Cr2Ni2Co3 (C2/m); ML-DFT (r2SCAN); estimated band gap E_g: 0.00 eV
Ni3Sb4As5 (P-6m2); ML-r²SCAN+rVV10; estimated band gap E_g: 0.00 eV
CrNa2Br4 (C2); ML-r²SCAN+U+rVV10; estimated band gap E_g: 1.42 eV
H13C20Br3N5F11 (P-1); ML-r²SCAN+rVV10; estimated band gap E_g: 3.11 eV
Ru4MnCr (Amm2); ML-DFT (r2SCAN); estimated band gap E_g: 0.00 eV
Pd4BeLa4Sr3N4 (C2/m); ML-r²SCAN+rVV10; estimated band gap E_g: 0.00 eV
AlZn2Sc6 (Amm2); ML-DFT (r2SCAN); estimated band gap E_g: 0.00 eV
Sr2BaGe2 (P2_1/m); ML-DFT (r2SCAN); estimated band gap E_g: 0.00 eV
In6Ca5Sc (Immm); ML-DFT (r2SCAN); estimated band gap E_g: 0.00 eV
Li4Ge3Ni3Nb2O16 (P1); ML-r²SCAN+U; estimated band gap E_g: 3.05 eV
Bi4Nb5 (I4/m); ML-r²SCAN+rVV10; estimated band gap E_g: 0.00 eV
VPd4In3 (P4/mmm); ML-DFT (r2SCAN); estimated band gap E_g: 0.00 eV
In2Th10Hf3As9 (R-3m); ML-DFT (r2SCAN); estimated band gap E_g: 0.00 eV
Sr2ScAu (Pnma); ML-DFT (r2SCAN); estimated band gap E_g: 0.00 eV
Al12InZr4 (Im-3m); ML-DFT (r2SCAN); estimated band gap E_g: 0.00 eV
PbWO4 (P1); ML-r²SCAN+U; estimated band gap E_g: 3.29 eV
GaSeCl (P4_2/mnm); ML-r²SCAN+D4; estimated band gap E_g: 2.88 eV
ordered Cd0.25Zn0.75O (I-42m); ML-DFT (r2SCAN); estimated band gap E_g: 0.72 eV
Au2Pd4Cs3Fr (Pmmm); ML-DFT (r2SCAN); estimated band gap E_g: 0.00 eV
AgSc3N (Imma); ML-DFT (r2SCAN); estimated band gap E_g: 0.00 eV
In4Ga2Bi (Cmmm); ML-DFT (r2SCAN); estimated band gap E_g: 0.00 eV
Cu9Hf2Te (P4/mmm); ML-DFT (r2SCAN); estimated band gap E_g: 0.00 eV
TaAg5O5 (C2/m); ML-DFT (r2SCAN); estimated band gap E_g: 0.59 eV
molybdenum oxydichloride (C2/m); ML-r²SCAN+rVV10; estimated band gap E_g: 0.06 eV